Neural-network predictions for known or invented materials.

Task: estimate the ML-DFT (r2SCAN) result for Ba5Nb2O9(O2) (C2/c).
Answer: estimated band gap 3.21 eV

Q: What does ML-DFT (r2SCAN) give for Zr10C9 (C2/c)?
A: The bulk modulus B0 is 207 GPa.

Task: estimate the ML-hybrid DFT (HSE06) result for the (100) surface of CaSO3 (P21/c) (from the bulk band edges).
Answer: valence band maximum below the vacuum level 6.97 eV

Q: What does ML-DFT (r2SCAN) give for YZr₆Ag₂ (P2₁2₁2, no. 18)?
A: The plasma energy ħω_p is 2.15 eV.

Q: What does ML-r²SCAN+U give for the (10-10) surface of Mg2Ru3O8 (P63mc)?
A: The valence band maximum below the vacuum level is 5.48 eV.

Q: What does ML-DFT (r2SCAN) give for Ti2RhAl3 (P63/mmc)?
A: The bulk modulus B0 is 144 GPa.

Q: What does ML-r²SCAN with HSE06 band edges give for the Cdᵢ defect in ordered Mg₀.₁₂₅Cd₀.₈₇₅O (P3m1, no. 156) (remark: further charges may be stable)?
A: The E(+/0) - E_VBM is 1.41 eV.

Task: estimate the ML-DFT (r2SCAN) result for amorphous Fe₈₃B₈P₄Co₅ (remark: a learned potential made the glass).
Answer: dens. 7.47 g/cm^3

Task: estimate the ML-r²SCAN+rVV10 result for amorphous Al53Zr20Hf15Si12 oxide (remark: a learned potential made the glass).
Answer: formation energy E_f -3.35 eV/atom

Q: What does ML-r²SCAN, quasi-harmonic to first order give for GaAl2Nb3O12 (C2)?
A: The mean linear thermal expansion coefficient at room temperature from r2SCAN is 5.0 ×10⁻⁶ K⁻¹.

Q: What does ML-hybrid DFT (HSE06) give for MgZn2WN4 (I-42m)?
A: The estimated band gap is 3.41 eV.

Q: What does ML-r²SCAN with hybrid band edges give for the a-Si₀.₆Sr₀.₄O₁.₆/GaN interface (remark: a learned potential made the glass; this method failed a lab check)?
A: The band offset CBM(Si₀.₆Sr₀.₄O₁.₆) − CBM(GaN) is 2.87 eV.

Task: estimate the ML-hybrid DFT (HSE06) result for Ca₂Ag₂SiO₅ (P2₁/m, no. 11).
Answer: ε_inf 3.71

Task: estimate the ML-r²SCAN+rVV10 result for Pmc21 AlInN2(100) [wurtzite (11-20)] on I-4 ZnGa2Te4(100) (remark: this method failed a lab check).
Answer: work of separation W_sep 0.41 J m-2

Task: estimate the ML-r²SCAN+rVV10 result for the (107) surface of Zr2Ir (I4/mmm).
Answer: electron work function 3.79 eV

Q: What does ML-r²SCAN+rVV10 with HSE06 band edges give for orthorhombic Y₄C₅ (010) on top of cubic CaO (100) (remark: this method failed a lab check)?
A: The barrier height ΦBn is 1.48 eV.